Approximate values: calculated results with some random noise added.

Density functional theory with approximate r²SCAN+rVV10 with HSE06 band edges puts the valence band offset of HgCdO2 with respect to BeS for cubic BeS(110) covered by monoclinic HgCdO2(100) at about 0.12 eV.
Note that the approximate r²SCAN+rVV10 with HSE06 band edges valence band offset of LaCuO2 with respect to MoTe2 for hexagonal MoTe2(0001) covered by rhombohedral LaCuO2(01-12) is -0.91 eV.
Within approximate r²SCAN+rVV10 with HSE06 band edges, the valence band offset of AlSb with respect to LaAlO3 for F-43m AlSb(110) on Pm-3m LaAlO3(110) comes to 3.63 eV.
Our approximate r²SCAN+rVV10 with HSE06 band edges estimate of the valence band offset of BaSe3 with respect to Lu2O3 for P-421m BaSe3(001) on Ia-3 Lu2O3(100) is about 1.8 eV.
Estimated valence band offset of YAlO3 with respect to RuIn3 for tetragonal RuIn3(101) covered by orthorhombic YAlO3(100) (approximate r²SCAN+rVV10 with HSE06 band edges): about -4.29 eV.
The entry for Pnna BiNbO4(010) on P-3m1 Ba5Nb4O15(0001) records the approximate r²SCAN+rVV10 with HSE06 band edges valence band offset of BiNbO4 with respect to Ba5Nb4O15 as about 0.40 eV.
Checked the approximate r²SCAN+rVV10 with HSE06 band edges valence band offset of BiO2 with respect to SiC for 4H SiC(11-20) covered by monoclinic BiO2(100) and got about -0.66 eV.
Note that the approximate r²SCAN+rVV10 with HSE06 band edges valence band offset of HfO2 with respect to Bi2Se3 for rhombohedral Bi2Se3(0001) covered by tetragonal HfO2(101) is about -2.37 eV.
According to approximate r²SCAN+rVV10 with HSE06 band edges, the valence band offset of ZnAl2S4 with respect to MgI2 for trigonal MgI2(0001) covered by spinel ZnAl2S4(111) equals 0.6 eV.
Within approximate r²SCAN+rVV10 with HSE06 band edges, the valence band offset of BaNb2O6 with respect to Si for C2221 BaNb2O6(021) on Fd-3m Si(100) comes to about -3.44 eV.
With exchange and correlation described by approximate r²SCAN+rVV10 with HSE06 band edges, the valence band offset of K2Se with respect to Bi2Al4O9 for mullite-type Bi2Al4O9(001) covered by cubic K2Se(110) is 0.99 eV.
For the valence band offset of BiO2 with respect to WSe2 of hexagonal WSe2(0001) covered by monoclinic BiO2(100), approximate r²SCAN+rVV10 with HSE06 band edges yields about -0.5 eV.
Our approximate r²SCAN+rVV10 with HSE06 band edges estimate of the valence band offset of Ca2Ta2O7 with respect to InAs for cubic InAs(110) covered by pyrochlore Ca2Ta2O7(110) is about -2.31 eV.
For a system consisting of cubic GaSb(110) covered by rock-salt TmN(100) (remark: 4f levels left out), the approximate r²SCAN+rVV10 with HSE06 band edges valence band offset of TmN with respect to GaSb is -1.1 eV.
For rock-salt HoN(100) covered by monoclinic Bi2Se3O10(100) (remark: 4f levels left out), approximate r²SCAN+rVV10 with HSE06 band edges gives the valence band offset of Bi2Se3O10 with respect to HoN as about -2.78 eV.
Here the valence band offset of SiC with respect to YScO3 for F-43m SiC(110) on Pnma YScO3(100) is given by approximate r²SCAN+rVV10 with HSE06 band edges as about 3.37 eV.
The value we adopt for the approximate r²SCAN+rVV10 with HSE06 band edges valence band offset of P with respect to AgCl of cubic AgCl(110) covered by orthorhombic P(010) is about 1.6 eV.
The short answer is that the approximate r²SCAN+rVV10 with HSE06 band edges valence band offset of Si with respect to TeO3 for β-TeO3(10-11) covered by cubic Si(111) is about 2.41 eV.
